These calculated values have been blurred a little, so none is exact

Calculations on a nearest-neighbor Zn_Si–Hᵢ pair in elemental silicon with approximate HSE06 yield a binding energy Eb (energy cost of separating the pair) for Zn_Si⁻¹ + Hᵢ⁺¹ ⇌ (Zn_Si–Hᵢ)⁰ of 1.51 eV.

Calculations on the S–vacancy pair moving on the O sublattice in silicon(IV) oxide (P3₂21) (α-quartz, q = 0) with approximate HSE06 (remark: At the highest saddle the closed shell isn't the lowest electronic state) yield a migration barrier along [0 0 1] of 5.97 eV.

Calculations on a nearest-neighbor Hᵢ–Hᵢ pair in h-boron nitride (P6₃/mmc) with approximate HSE06 (remark: H_i–H_i(+2) is lower with its parts further apart) yield a (+2/0) level relative to the valence band maximum of 0.95 eV.

Calculations on a nearest-neighbor Be_Ga–Si_Ga pair in monoclinic gallium sesquioxide with approximate HSE06 yield a binding energy Eb (energy cost of separating the pair) for Fermi energy at mid-gap of 0.12 eV.